| compound | space group | case | functional | remark | result |
|---|---|---|---|---|---|
| CdSe (0001) covered by NbAu2 | - | - | ML-r²SCAN with HSE06 band edges | this method failed a lab check | electron Schottky barrier -0.27 eV |
| Ca3Zn3Al | Cmcm | (010) surface | ML-r2SCAN | - | surface energy γ 0.65 J m-2 |
| Cs2U2SbSe6 | C2/m | - | ML-r²SCAN+rVV10 | - | ΔHf -1.35 eV/atom |
| MgBe3Te4 | P-43m | V_Be migration, ion charge: 2, path: the easiest | ML-HSE06 on a learned potential's paths | - | diffusion barrier 1.25 eV |
| MnRh4Sn6 (110) surface | I-42m | - | ML-r2SCAN | - | surface energy γ 1.16 J m-2 |
| a-C49H25La15O11 (2.649 g/cc) | - | - | ML-r2SCAN | a learned potential made the glass | static dielectric constant 14.2 |
| GaN (0001) covered by PdSn4 | - | - | ML-r²SCAN with HSE06 band edges | this method failed a lab check | electron Schottky barrier 1.00 eV |
| Os3V/SiO2 gate stack | - | - | ML-r2SCAN | a learned potential made the glass | ideal work of separation with unrelaxed surfaces 1.25 J m-2 |
| LiCoSiO4 | C2 | (001) surface, from the bulk band edges | ML-r2SCAN | - | valence band maximum below the vacuum level 6.74 eV |
| BaHf0.75Ti0.25O3/Sr0.5Pb0.5Sn0.75Ti0.25O3 on Ba0.5Pb0.5Hf0.25Sn0.75O3(001) | - | - | an ML model of a dielectric-dependent hybrid with spin–orbit coupling | this method failed a lab check | valence band discontinuity ΔEv (positive if higher in BaHf0.75Ti0.25O3) -0.67 eV |
| Mg4MnN4 | P-1 | - | ML-evGW0 | - | predicted energy gap 1.37 eV |
| Ca4NiIrIn2 | C2/m | - | ML-r2SCAN | - | plasma energy 3.22 eV |